Task: estimate the ML-r2SCAN result for the (100) surface of AgAlTiSe4 (I-4).
Answer: ionization energy 6.26 eV

Q: What does ML-r2SCAN+rVV10 give for a (100)-oriented surface of orthorhombic Cd7 Ga3 S7 Sb3 (No. 25)?
A: The ionization energy is 5.28 eV.

Q: What does ML-r2SCAN give for the (110) surface of Sr3CdSN2 (P4/mmm)?
A: The ionization energy is 3.19 eV.

Task: estimate the ML-r2SCAN result for a (010)-oriented surface of orthorhombic B1 C1 K1 (No. 64).
Answer: ionization energy 1.33 eV

Q: What does ML-r2SCAN+U give for a (011)-oriented surface of orthorhombic F6 In3 V1 (No. 58)?
A: The ionization energy is 5.11 eV.

Q: What does ML-r2SCAN+rVV10 give for a (10-1)-oriented surface of monoclinic La1 Rb1 S4 Ti1 (No. 11)?
A: The ionization energy is 5.15 eV.

Q: What does ML-r2SCAN+rVV10 give for a (001)-oriented surface of triclinic C30H10O2N10S12 (No. 2)?
A: The ionization energy is 5.21 eV.

Q: What does ML-r2SCAN+rVV10 give for a (332)-oriented surface of bixbyite-type iron(III) oxide?
A: The ionization energy is 5.82 eV.

Q: What does ML-r2SCAN+rVV10 give for a (100)-oriented surface of tetragonal Ca1 Gd2 Te4 (No. 122)?
A: The ionization energy is 4.93 eV.

Task: estimate the ML-r2SCAN result for a (100)-oriented surface of orthorhombic barium bismuth tantalate (No. 36).
Answer: ionization energy 7.48 eV

Task: estimate the ML-r2SCAN+rVV10 result for a (001)-oriented surface of monoclinic Cd1 Cl2 Pt1 Se2 (No. 10).
Answer: ionization energy 6.76 eV

Q: What does ML-r2SCAN give for a (010)-oriented surface of monoclinic Ga1 Lu1 O4 Zn1 (No. 11)?
A: The ionization energy is 6.51 eV.